Throughout this document, values are a machine-learned model's estimates of what the named functional would produce, not calculations or measurements. Some random noise has been added.

For the complex formed when a single Ta interstitial joins a dopant-vacancy complex of composition PV in Ge, estimated HSE06 gives the interstitial binding energy (relative to the existing neutral cluster and a distant neutral interstitial, positive if bound) as 3.5 eV.
Note that the estimated HSE06 binding energy (cost of moving the two defects far apart, all species neutral) for substitutional Li next to substitutional Cd in silicon is about 1.5 eV.
Estimated HSE06 pairwise binding energy for a pair of adjacent defects in germanium comprising the Zn-on-Ge substitution and substitutional O on the Ge site (remark: all defects neutral): 1.42 eV.
Q: What is the estimated HSE06 interstitial trapping energy for the complex formed when one W atom in an interstitial position joins a cluster of two As substituted next to a vacancy in Ge (Fd-3m) (remark: all defects neutral)? A: about 2.65 eV.
When the first-neighbour pair formed by a substitutional Ge atom and the Zn_Si substitutional defect in silicon is treated with estimated HSE06, the pair dissociation energy (energy needed to split the neutral pair into isolated neutral defects) is 0.38 eV.
When a complex of the Pt-on-Ge substitution and interstitial Na at nearest-neighbour separation in Ge (Fd-3m) is treated with estimated HSE06, the pair binding energy (energy of the isolated neutral defects minus that of the neutral pair) is 1.1 eV.
[estimated HSE06] The defect-pair binding energy (all species neutral, positive for attraction) for the first-neighbour pair formed by Sr at a site normally held by Ge and a single Be atom replacing Ge in SiGe, ordered as zinc blende (the real alloy is random) is 1.1 eV.
In this work, the neutral-pair binding energy (positive when the pair is more stable than its separate neutral parts) for Li at a site normally held by Si and the Zn interstitial in adjacent positions in the SiGe lattice at the estimated HSE06 level is about 3.8 eV.
The defect-pair binding energy (all species neutral, positive for attraction) that estimated HSE06 assigns to a complex of O on the Si sublattice and the Nb_i defect at nearest-neighbour separation in silicon is 2.5 eV.
